Within ML-r2SCAN+rVV10, rock-salt neodymium antimonide (100)/monoclinic magnesium metagermanate (110) (remark: this method failed a lab check) is found to have an ideal work of separation (W<sub>sep</sub>) of 0.65 J/m^2.